1. LaH2Cl in Cmc21, (010)-oriented surface: ML-r2SCAN+rVV10 IP 5.9 eV
2. Sr2PdS4 in Pnma, (001) surface: ML-r2SCAN+rVV10 IP 4.5 eV
3. KCuGeS3 in P2221, (210) surface: ML-r2SCAN IP 4.7 eV
4. TlBe3P3 in P63mc, (10-10)-oriented surface: ML-r2SCAN IP 4.8 eV
5. Mg2NiO3 in C2/m, (10-1) surface: ML-r2SCAN IP 4.7 eV
6. Li3Be2ZnP3 in Cmcm, (001)-oriented surface: ML-r2SCAN IP 3.7 eV
7. YCl2 in R3m, (11-20) surface: ML-r2SCAN+D4 IP 3.8 eV
8. Na3Zn2NbO6 in C2/m, (131)-oriented surface: ML-r2SCAN IP 4.9 eV
9. Cs2Pt3Sb2O12 in P-1, (0001)-oriented surface: ML-r2SCAN+rVV10 IP 3.9 eV
10. KDyS2 in R-3m, (0001)-oriented surface: ML-r2SCAN+rVV10 (remark: 4f levels left out) IP 2.1 eV
11. CaSb2Te4 in P-1, (21-2) surface: ML-r2SCAN+rVV10 IP 4.9 eV
12. Ga16Si2Sb3Te8As13 in P1, (121)-oriented surface: ML-r2SCAN IP 5.1 eV
13. Li2GeS3 in Cmc21, (010)-oriented surface: ML-r2SCAN IP 6.3 eV
14. AgBi(CO3)2 in R3, (01-12) surface: ML-r2SCAN IP 6.1 eV
15. ZnTa2O6 in I-42m, (101)-oriented surface: ML-r2SCAN IP 7.6 eV
16. Na2ZnO2 in P41212, (100)-oriented surface: ML-r2SCAN IP 3.8 eV
17. BiTaCl8 in C2/c, (001)-oriented surface: ML-r2SCAN+rVV10 IP 8.1 eV
18. BaCdO2 in R-3m, (01-12)-oriented surface: ML-r2SCAN IP 3.7 eV
19. GeOCl2 in Pnna, (001)-oriented surface: ML-r2SCAN+D4 IP 8.3 eV
20. SnV2O4 in P21/c, (001)-oriented surface: ML-r2SCAN+U+rVV10 IP 4.4 eV
21. Ga8GeO14 in Pmc21, (110)-oriented surface: ML-r2SCAN IP 7.3 eV
22. La3Bi5O12 in P-1, (010) surface: ML-r2SCAN IP 4.9 eV
23. C7H7NO5U in P-1, (011)-oriented surface: ML-r2SCAN+rVV10 IP 6.9 eV
24. Ba2ZnS3 in Cc, (010) surface: ML-r2SCAN+rVV10 IP 4.2 eV
25. TiSiO4 in P-421m, (110)-oriented surface: ML-r2SCAN+rVV10 IP 8.0 eV
26. InAs2P2C3 in I-42d, (100)-oriented surface: ML-r2SCAN IP 5.1 eV
27. Ca2SiO4 in Pnma, (111) surface: ML-r2SCAN IP 4.4 eV
28. ThP4O12 in P-1, (01-1)-oriented surface: ML-r2SCAN IP 8.2 eV
29. SrO in C2/m, (11-1)-oriented surface: ML-r2SCAN IP 3.5 eV
30. MnIr2O6 in P-31m, (0001)-oriented surface: ML-r2SCAN IP 5.8 eV
31. Rb4InU3O12 in I4/mmm, (211)-oriented surface: ML-r2SCAN+U IP 3.9 eV
32. ScHf2ZrN5 in Cmcm, (130)-oriented surface: ML-r2SCAN IP 3.8 eV